Machine-learning estimates, not calculations

## diamond cubic Si, Cr_i-Na_i complex
ML-predicted HSE06 results
remark: shallow levels aren't counted
transition level above valence band (+2/+1): 0.66 eV

## HfZrO4 [Pc], La on Hf's site next to interstitial Na, an ordered alloy
surrogate HSE06 results
binding energy (positive if they attract) (Fermi level at the host's own trapped hole's level): -0.01 eV

## polar orthorhombic HfO2 [Pca21], Na on the Hf sublattice immediately neighbouring the N_O substitutional defect
surrogate HSE06 results
remark: shallow levels aren't counted
thermodynamic charge transition level (+4/+2) from the valence band: 1.25 eV

## zinc-blende GaSb [F-43m], Y substituting for Ga paired with a C atom at an interstitial site
estimated HSE06 results
remark: shallow levels aren't counted
E(0/-2) − E_VBM: 0.68 eV

## monoclinic ZrO2, nearest-neighbour pair of the N_O substitutional defect and the Zr monovacancy
ML-estimated HSE06 results
energy lowering upon pairing, N_O(-1) + v_Zr(-4) → N_O–v_Zr(-5): -0.85 eV

## wurtzite AlN, C on the N sublattice adjacent to the Mo_Al substitutional defect
surrogate HSE06 results
binding energy of the pair in charge state +2: 2.19 eV

## SiC [P63mc], vacancy-mediated Ni diffusion, 4H, on C's site, paired with a vacancy of C, charge -2
estimated r2SCAN results
hopping barrier for long-range diffusion: 3.95 eV

## cubic ZnS, Be at an interstitial site as a nearest neighbour of interstitial F
estimated HSE06 results
E_B (neutral): 2.49 eV

## Si2N2O [Cmc21], mobile interstitial He [-2], orthorhombic
ML-predicted r2SCAN results
hopping barrier for long-range diffusion: 0.99 eV

## 2H-MoS2, nearest-neighbor pair of a Fe_i interstitial and a molybdenum vacancy
ML-HSE06 results
remark: shallow levels aren't counted
transition level above valence band (+1/0): 0.14 eV

## wurtzite GaN, As replacing a N atom paired with a Te_N substitution
ML-predicted HSE06 results
remark: shallow levels aren't counted
energy of the +3/+2 transition below the conduction band bottom: 2.67 eV

## CaF2, S interstitial in the 0 charge state, fluorite-type
estimated r2SCAN results
hopping barrier for long-range diffusion: 0.62 eV

## GeO2 [P42/mnm], C on interstitial sites with charge 0, rutile
ML-predicted r2SCAN results
activation energy for migration: 1.79 eV

## C, Zn_C-V_C pair in charge state -1, diamond-cubic
ML-estimated r2SCAN results
migration energy: 7.81 eV

## β-Ga2O3, extra, interstitial Ga atom beside Ti in place of one Ga atom
estimated HSE06 results
remark: shallow levels aren't counted
thermodynamic +4/+3 level above the valence band: 2.2 eV

## α-SnO [P4/nmm], nearest-neighbor pair of Ge in place of one Sn atom and a F_O substitution
estimated HSE06 results
energy released by the reaction F_O(+1) + Ge_Sn(0) → F_O–Ge_Sn(+1): 0 eV

## B4 ZnO, Sc replacing a Zn atom next to a H atom at an interstitial site
ML-HSE06 results
complex binding energy with E_F at the conduction band's bottom: -0.38 eV

## Si3N4 [P63/m], +2 state of the interstitial Sr atom, β-phase
ML-predicted r2SCAN results
migration barrier: 0.19 eV

## fluorite CeO2, Zr_Ce-Cu_i pair
ML-estimated HSE06 results
remark: shallow levels aren't counted
depth of the +3/+2 level below the CBM: 2.94 eV

## zinc-blende GaP [F-43m], Hf on Ga's site next to O on P's site
ML-estimated HSE06 results
remark: shallow levels aren't counted
transition level below conduction band (+2/0): 1.44 eV

## bixbyite In2O3, complex of Cu in place of one In atom and a C_i interstitial
ML-predicted HSE06 results
neutral binding energy: 5.01 eV

## AlAs [F-43m], Ru_int in the 0 charge state, zinc-blende
ML-predicted r2SCAN results
energy barrier for diffusion (excluding formation): 0.99 eV

## quartz (SiO2) [P3221], Cd on Si's site next to Mg on Si's site
estimated HSE06 results
remark: shallow levels aren't counted
transition level above valence band (-2/-4): 4.79 eV

## Y3Al5O12, diffusing Br interstitials carrying total charge +1, garnet
ML-HSE06 results
migration energy: 1.18 eV

## diamond-cubic Ge [Fd-3m], nearest-neighbor pair of a missing Ge atom and Zn in place of one Ge atom
estimated HSE06 results
remark: shallow levels aren't counted
-2/-3 thermodynamic level (from VBM): 0.64 eV

## zinc-blende ZnSe, Ba occupying one Zn site with F on the Se sublattice as its nearest neighbour
ML-HSE06 results
binding energy (positive if they attract) (Ba_Zn(0) + F_Se(+1) → Ba_Zn–F_Se(+1)): 0.87 eV

## corundum (Al2O3), I_O-N_O pair
ML-predicted HSE06 results
binding energy (positive if they attract) (I_O(+1) + N_O(+3) → I_O–N_O(+4)): 0.17 eV

## 2H-WS2 [P63/mmc], V_W vacancy beside sodium substituting for tungsten
surrogate HSE06 results
complex binding energy, Na_W(-1) + v_W(-1) → Na_W–v_W(-2): 1.95 eV

## hafnon, HfSiO4, single Ge atom replacing Hf and substitutional Ti on the Hf site side by side
surrogate HSE06 results
binding energy (positive if they attract) (Fermi level at mid-gap): 0.04 eV

## In0.5Ga0.5As, with In and Ga in alternate (001) planes (the real alloy is mostly random), nearest-neighbour configuration of the Be_Ga substitutional defect and Sb substituting for Ga
ML-estimated HSE06 results
energy gain upon Be_Ga(-1) + Sb_Ga(+2) → Be_Ga–Sb_Ga(+1): 0.52 eV

## hexagonal La2O3 [P-3m1], interstitial F paired with the Sr-on-La substitution at nearest-neighbour distance
ML-HSE06 results
charge-conserving binding energy for Sr_La(-1) + F_i(0) → Sr_La–F_i(-1): 0.27 eV

## wurtzite BeO, gallium replacing a beryllium atom beside boron substituting for beryllium
ML-predicted HSE06 results
binding energy for B_Be(+1) + Ga_Be(+1) → B_Be–Ga_Be(+2): -0.62 eV